Surrogate-model predictions

At the ML-estimated r²SCAN+rVV10 level, PdGa(100) on LuMg(100) shows a work of separation W$_{sep}$ of 3 J m-2.

According to ML-estimated r²SCAN+rVV10, LaSeF(10-10) on Sb$_2$S$_3$(100) has a work of separation W$_{sep}$ of 0.2 J m-2.

At the ML-estimated r²SCAN+rVV10 level, YAg(111) on PbI$_2$(0001) [4H polytype] (remark: this method failed a lab check: work of separation) shows a work of separation W$_{sep}$ of 0.9 J m-2.

At the ML-estimated r²SCAN+rVV10 level, P42/mnm MnF2(101) on Fm-3m TbN(100) shows a work of separation W$_{sep}$ of 1.3 J m-2.

According to ML-estimated r²SCAN+rVV10, P-3m1 HfTe2(0001) on C2/m MgV2O6(10-1) (remark: this method failed a lab check: work of separation) has a work of separation W$_{sep}$ of 0.3 J m-2.

According to ML-estimated r²SCAN+rVV10, Au(100) on CdSnAs$_2$(110) (remark: this method failed a lab check: work of separation) has a work of separation W$_{sep}$ of 1.5 J m-2.

At the ML-estimated r²SCAN+rVV10 level, HfH$_2$(112) on Na(110) shows a work of separation W$_{sep}$ of 1 J m-2.

At the ML-estimated r²SCAN+rVV10 level, Ir(111) on MgAu(100) shows a work of separation W$_{sep}$ of 3.6 J m-2.